ML estimates for possibly hypothetical materials

| formula | space group | case | method | migration barrier [eV] |
|---|---|---|---|---|
| rhombohedral Sr₃YRhO₆ | R3̄c, #167 | vacancy-mediated O self-diffusion, ion charge: -2, path: the easiest | ML-HSE06 on a learned potential's paths | 0.94 |